ML-r2SCAN+rVV10 gives monolayer GeSe on TiTe2 an unrelaxed W_sep of 0.33 J m⁻². ML-r²SCAN gives a Tc3Ti gate electrode on a-HfO2, with 4.5 O/nm² at the interface (remark: a learned potential made the glass; this method failed a lab check) an effective workfunction Φ_eff of 4.32 eV. ML-r²SCAN predicts that amorphous As80Ti20 oxynitride with 14% N (remark: a learned potential made the glass) has an energy of formation per atom of -1.85 eV per atom. ML-r²SCAN predicts that non-crystalline Si0.35Al0.34La0.31O1.67 (remark: a learned potential made the glass) has an energy of formation per atom of -3.27 eV per atom. an ML model of the study of adsorption in HSE06 (starting from r2SCAN's structures) predicts that a (001)-oriented surface of In3AlMg2Se3O4 (P1, no. 1) has a HSE06 adsorption energy of HCOO of -0.98 eV. ML-r2SCAN with HSE06 band edges predicts that GaN(000-1) covered by W2B (remark: this method failed a lab check) has an n-type Schottky barrier of 0.41 eV. ML-r2SCAN+rVV10 with HSE06 band edges gives a NbS2 contact to 1L ZrSe2 (remark: this method failed a lab check) an n-type Schottky barrier of 1.05 eV. ML-r2SCAN+rVV10 with HSE06 band edges gives SrZnO2(001) [Pnma]/Cd2C(111) [Fm-3m] a barrier height for holes going from SrZnO2 to Cd2C of -2.34 eV.